Estimated by a model fitted to DFT

estimated r²SCAN+rVV10 gives Ir(111)/TiO2-terminated cubic perovskite-structured SrTiO3(001) (remark: this method failed a lab check: a work of adhesion's change between two substrates) an ideal work of separation (W_sep) of 1.5 J/m^2.

estimated r²SCAN+rVV10 gives Ce(111)/Ca-terminated orthorhombic perovskite-structured CaSnO3(010) (remark: this method failed a lab check: a work of adhesion's change between two substrates) an ideal work of separation (W_sep) of 1.6 J/m^2.

estimated r²SCAN+rVV10 gives Al3Sc(111)/Ta-terminated ε-Fe2N-structured Ta2N(10−11) (remark: this method has passed no lab check, and failed one on pairs that react) an ideal work of separation (W_sep) of 3.5 J/m^2.

estimated r²SCAN+rVV10 predicts that P42/mnm IrO2(110) grown on P63/mmc Mg(0001) has a separation work of 3.53 J/m^2.

estimated r²SCAN+rVV10 predicts that P42/mnm RuO2(110) on F-43m BP(100) (remark: this method failed a lab check: work of separation) has a separation work of 3.43 J/m^2.

estimated r²SCAN+rVV10 predicts that I4/mmm TaNi2(001) grown on P42/mnm GeO2(100) (remark: this method failed a lab check: work of separation) has a separation work of 1.62 J/m^2.

estimated r²SCAN+rVV10 gives Cmce CoGe2(111) grown on C2/m CuAl(001) a separation work of 2.79 J/m^2.

estimated r²SCAN+rVV10 predicts that Pm-3m VTc(110) on Ia-3 Gd2O3(110) (remark: this method failed a lab check: work of separation) has a separation work of 2.17 J/m^2.

estimated r²SCAN+rVV10 predicts that I4/mmm In(110) on I4122 CdAs2(100) (remark: this method failed a lab check: work of separation) has a separation work of 0.95 J/m^2.

estimated r²SCAN+rVV10 predicts that La(001)/BaO-terminated cubic perovskite-structured BaZrO3(001) (remark: this method failed a lab check: a work of adhesion's change between two substrates) has an ideal work of separation (W_sep) of 1.09 J/m^2.

estimated r²SCAN+rVV10 predicts that P-3m1 CaMg2As2(10-11) grown on I4/m Ba2CaWO6(110) has a separation work of 1.09 J/m^2.

estimated r²SCAN+rVV10 gives I-42d CdSnP2(110) grown on Pm-3m RbGeI3(110) a separation work of 0.29 J/m^2.

estimated r²SCAN+rVV10 gives Fm-3m Ag(100) grown on I4/mcm Zr2Ni(110) a separation work of 2.69 J/m^2.

estimated r²SCAN+rVV10 gives Bi(0001)/zircon-structured YVO4(110) (remark: this method failed a lab check: a work of adhesion's change between two substrates) an ideal work of separation (W_sep) of 0.29 J/m^2.

estimated r²SCAN+rVV10 predicts that Pnma GeSe(100) grown on P-3m1 PtS2(0001) has a separation work of 0.33 J/m^2.

estimated r²SCAN+rVV10 predicts that P63/mmc Ti(10-10) grown on Fm-3m Li3Sb(100) (remark: this method failed a lab check: work of separation) has a separation work of 1.91 J/m^2.